The following values are all machine-learning estimates of the named functional's results, rather than calculations or measurements. Some random noise has been added.

The entry for the nearest-neighbour pair of the Cu_i defect and the vanadium-on-W substitution in bulk 2H-WSe2 records the ML-estimated HSE06 pair dissociation energy (energy needed to split the neutral pair into isolated neutral defects) as about 1.8 eV.
Modelling Na at a site normally held by N and one Fe atom in an interstitial position in adjacent positions in the Si2N2O lattice with ML-estimated HSE06, one finds that the binding energy (separated minus paired, all defects neutral) is about 5.2 eV.
[ML-estimated HSE06] The binding energy (energy released when two neutral defects form a neutral pair) for the nearest-neighbour pair of Au substituting for Hf and the W interstitial in monoclinic HfO2 is 7.26 eV.
Estimated pair binding energy (neutral charge states, negative if unbound) for a defect pair in Ga2O3 (C2/m) with substitutional Si on the O site next to As on the O sublattice (ML-estimated HSE06): -0.3 eV.
We consider interstitial F immediately neighbouring the Pt-on-Si substitution in HfSiO4 (I41/amd), for which the ML-estimated HSE06 neutral complex binding energy is 2.3 eV.
For La occupying one Ga site and P substituting for Ga in adjacent positions in the GaAs (F-43m) lattice, the ML-estimated HSE06 association energy (energy released on pairing, with all species neutral) is about 0.9 eV.
With exchange and correlation described by ML-estimated HSE06, the pair binding energy (energy of the isolated neutral defects minus that of the neutral pair) for a pair of adjacent defects in cuprite Cu2O comprising Zr at a site normally held by Cu and substitutional Pt on the Cu site is 1.8 eV.
Entry for Br at a site normally held by N immediately neighbouring a single As atom replacing N in β-Si3N4: ML-estimated HSE06 binding energy (neutral pair relative to its separate neutral parts, positive if bound) = 1.1 eV.
The entry for the first-neighbour pair formed by a single As atom replacing Mo and a single Ta atom replacing Mo in monolayer MoS2 records the ML-estimated HSE06 pair binding energy (energy of the isolated neutral defects minus that of the neutral pair) as about 0.4 eV.
We report the ML-estimated HSE06 pair binding energy (neutral charge states, negative if unbound) for the first-neighbour pair formed by Ni at an interstitial site and Zn substituting for Cd in zinc-blende CdTe as 0.3 eV.
For a complex of a single C atom replacing N and an extra Mo atom between lattice sites at nearest-neighbour separation in Si2N2O (Cmc21), the defect binding energy (pair and separate parts all uncharged, positive means bound) at the ML-estimated HSE06 level of theory is 5.5 eV.
The entry for the nearest-neighbour pair of an interstitial N atom and Re occupying one Hf site in HfO2 (Pca21) (remark: all defects neutral) records the ML-estimated HSE06 defect-pair binding energy as about 2.5 eV.
